A fitted model's guesses

Calculations on Na5Al2 in R-3m with ML-r²SCAN yield a lowest plasmon of 8.6 eV.

Calculations on MgGa2TiAs4 in I-42m with ML-r²SCAN+rVV10 and r²SCAN yield an electron polaron mass of 0.379 m_e.